# ML estimates

ML-r2SCAN meta-GGA predicts that Sc2ZnBaF10 (No. 139) (at 300 K) has a tunnelling percent of conductivity of 31. ML-r2SCAN meta-GGA predicts that In2Sr2O5 (No. 84) (at 300 K) has a tunnelling percent of conductivity of 19. ML-r²SCAN+rVV10 gives In2SbP (P-4m2) (at 300 K) a tunnelling percent of conductivity of 0. ML-r2SCAN meta-GGA predicts that ZnRuSrO6 (No. 143) (at 300 K) has a tunnelling percent of conductivity of 14. ML-r²SCAN+rVV10 predicts that YSbTeMoSeO8 (No. 1) (at 300 K) has a tunnelling percent of conductivity of 25. ML-r²SCAN+rVV10 predicts that ordered In0.125Ga0.875SeS3 (No. 2) (at 300 K) has a tunnelling percent of conductivity of 16. ML-r²SCAN+rVV10 gives CdCu2GeTe3S (No. 8) (at 300 K) a tunnelling percent of conductivity of 2. ML-r²SCAN+U gives Ni2FeAsO6 (R3) (at 300 K) a tunnelling percent of conductivity of 2.